Calculated results with some random noise added

Calculations on Hf interstitial carrying total charge +2 in InGaAs2 (ordered zinc-blende) with approximate r2SCAN yield a long-range migration barrier (within the (0 0 1) plane) of 1.36 eV. Calculations on Au migration by the interstitial mechanism in C [Fd-3m] (diamond-cubic, charge +1) with approximate r2SCAN yield a hopping barrier for long-range diffusion (in all three dimensions) of 4.69 eV. With approximate HSE06, we obtain for vacancy-mediated Te_Si (V_Si partner) in the 0 charge state in Si (diamond-cubic, unpaired electrons: 2) (remark: If the spin changes on the way, to 0 unpaired electrons, the barrier in r2SCAN could be as low as 1.95 eV; If the spin changes on the way, to 0 unpaired electrons, the barrier in HSE06 could be as low as 1.97 eV) a diffusion barrier (in all three dimensions) of 1.71 eV. With approximate r2SCAN, we obtain for diffusing Mo interstitials, q = +1 in Ge [Fd-3m] (diamond-cubic, unpaired electrons: 1) (remark: The search reached its limit of time before it had tried every likely hop, so a lower path is likelier than usual; The program warned of excitonic_instability at the lowest form or on the highest hop, so an electronic state may not be the lowest; If the spin changes on the way, to 3 unpaired electrons, the barrier in r2SCAN could be as low as 0.68 eV; If the spin changes on the way, to 5 unpaired electrons, the barrier in r2SCAN in the smaller cell could be as low as 0.83 eV) an energy barrier for diffusion (excluding formation) (in all three dimensions) of 1.35 eV. Calculations on N migration by the interstitial mechanism in SnO2 [P42/mnm] (rutile, charge +3) with approximate r2SCAN yield a migration enthalpy (along [0 0 1]) of 0.16 eV. Calculations on Cl on the S site paired with a S vacancy [+3] in ZnS (zinc-blende) with approximate r2SCAN (remark: The guest and the vacancy have formal charges of one sign, so they may repel, and be kept together only by the definition) yield a kinetic barrier to long-range diffusion (in all three dimensions) of 1.7 eV. With approximate r2SCAN, we obtain for diffusing Zn interstitials in the 0 charge state in YOF [R-3m] (rhombohedral) a diffusion barrier (within the (0 0 1) plane) of 0.62 eV. Calculations on Si migration by the interstitial mechanism in BAs [F-43m] (zinc-blende, charge +2) with approximate HSE06 (remark: In r2SCAN a form with the displaced host atom further from the guest, or the host further rearranged, lies up to 0.8 eV below the lowest compact form) yield a migration barrier (in all three dimensions) of 1.48 eV.